Machine-learning estimates, not calculations

Bi₂Te₃(0001) [R-3m] covered by YPd₃(111) [Pm-3m] by ML-predicted r²SCAN+rVV10 (remark: this method failed a lab check: work of separation) => work of separation (WoS) 1.32 J/m²
K₂HgO₂(110) [I4/mmm] covered by ZrTe₂(0001) [P-3m1] by ML-predicted r²SCAN+rVV10 (remark: this method failed a lab check: work of separation) => work of separation (WoS) 0.29 J/m²
R-3m LiPb(11-20) on R3m BaTiO3(11-20) by ML-predicted r²SCAN+rVV10 (remark: this method failed a lab check: work of separation) => work of separation (WoS) 0.82 J/m²
ZnSe(110) [F-43m] covered by LaPt₂(110) [Fd-3m] by ML-predicted r²SCAN+rVV10 (remark: this method failed a lab check: work of separation) => work of separation (WoS) 1.47 J/m²
Pnma HfSi(110) on Fm-3m Cu(111) by ML-predicted r²SCAN+rVV10 => work of separation (WoS) 2.76 J/m²
Fm-3m Pt(110) on P-6m2 LiPd(0001) by ML-predicted r²SCAN+rVV10 => work of separation (WoS) 3.79 J/m²
KZnF₃(100) [Pm-3m] covered by YZn(100) [Pm-3m] by ML-predicted r²SCAN+rVV10 (remark: this method failed a lab check: work of separation) => work of separation (WoS) 2.5 J/m²
SiO₂(101) [I-42d] covered by InF₃(0001) [R-3c] by ML-predicted r²SCAN+rVV10 => work of separation (WoS) 1.92 J/m²